Estimated by a model fitted to DFT

film of rutile CoF2 (101) on orthorhombic BaPdS2 (110); ML-r²SCAN+rVV10; work of separation 0.6 J/m²
film of β-Ta2N (10-10) on SiC (110) [F-43m]; ML-r²SCAN+rVV10 (remark: this method failed a lab check: work of separation); work of separation 3.8 J/m²
film of cubic HfB12 (110) on cubic C (110); ML-r²SCAN+rVV10 (remark: this method failed a lab check: work of separation); work of separation 5.4 J/m²
film of cubic YbHg (111) on hexagonal Ti (10-11); ML-r²SCAN+rVV10; work of separation 2.5 J/m²
film of trigonal MgBe2N2 (10-11) on rock-salt NiO (100); ML-r²SCAN+rVV10; work of separation 1.9 J/m²
film of orthorhombic GeS (100) on rhombohedral Bi2GeTe4 (0001); ML-r²SCAN+rVV10; work of separation 0.3 J/m²
P63/mmc Nb2GaC(0001) on C2/m NbSb2(10-1); ML-r²SCAN+rVV10; work of separation 2.7 J/m²
I4/mcm CuAl2(110) on Fm-3m Fe3Al(110); ML-r²SCAN+rVV10; work of separation 3.1 J/m²